{"formula": "a-GaO1.09N0.27 on top of GaN", "xc": "ML-r2SCAN with hybrid band edges", "remark": "a learned potential made the glass; this method failed a lab check", "ΔE_c (insulator relative to the semiconductor) [eV]": 0.17}
{"formula": "Fe2W Laves phase", "case": "migration of the Fe vacancy, path: the easiest", "xc": "ML-r2SCAN on a learned potential's paths", "migration barrier E_m [eV]": 1.28}
{"formula": "BaInO3", "sg": "C2/c", "xc": "ML-DFT (r2SCAN)", "estimated VBM–CBM gap [eV]": 2.17}
{"formula": "Sc29NbSe7S32", "sg": "Cmcm", "xc": "ML-r2SCAN+rVV10", "shear modulus μ [GPa]": 52}
{"formula": "triclinic Mo3K6RbO13", "sg": "P-1, #2", "xc": "ML-r2SCAN+U", "ΔH_f [eV per atom]": -2.09}
{"formula": "tetragonal Cd9Be3HfSiO16", "sg": "I41/a, #88", "xc": "ML-DFT (r2SCAN)", "conduction-band effective mass [m_e]": 0.31}
{"formula": "BiOCl(001) (matlockite type)–CuZn(110) interface", "xc": "ML-r2SCAN+rVV10 with HSE06 band edges", "electron injection barrier [eV]": 0.16}
{"formula": "melt-quenched amorphous SiYScOxNy (Si:Y:Sc = 44:31:25, O:N = 71:29)", "xc": "ML-DFT (r2SCAN)", "remark": "a learned potential made the glass", "energy of formation per atom [eV per atom]": -2.81}
{"formula": "Ti2GeO6", "sg": "Cc", "xc": "ML-DFT (r2SCAN)", "conduction-band effective mass [m_e]": 2.8}
{"formula": "monoclinic RbBS3", "sg": "P21/c, #14", "case": "point defect Br_S", "xc": "ML-r2SCAN with HSE06 band edges", "remark": "further charges may be stable", "charge-state transition level (+1/0) referenced to the VBM [eV]": 1.31}
{"formula": "tetragonal Ni24VTi3TaCa3", "sg": "P4/mmm, #123", "xc": "ML-DFT (r2SCAN)", "estimated VBM–CBM gap [eV]": 0.00}
{"formula": "cubic HgCa15O16", "sg": "Im-3m, #229", "xc": "ML-DFT (r2SCAN)", "high-frequency dielectric constant ε_∞ (r2SCAN)": 3.67}
{"formula": "trigonal Pt2Ni4Ti2Ta2O17", "sg": "P-31m, #162", "xc": "ML-r2SCAN+U", "remark": "without LO-TO splitting", "highest Γ-point phonon frequency [cm^-1]": 791}
{"formula": "a-Sc0.8Y0.2O1.5 on top of GaN", "xc": "ML-r2SCAN with hybrid band edges", "remark": "a learned potential made the glass; this method failed a lab check", "ΔE_c (insulator relative to the semiconductor) [eV]": 1.63}
{"formula": "triclinic W2AlCoO8", "sg": "P-1, #2", "case": "point defect Y_W", "xc": "ML-r2SCAN+rVV10 with HSE06 band edges", "remark": "further charges may be stable", "charge-state transition level (+1/0) referenced to the VBM [eV]": 0.42}
{"formula": "YB2/InP(110) contact", "xc": "ML-r2SCAN with HSE06 band edges", "remark": "this method failed a lab check", "electron injection barrier [eV]": 0.27}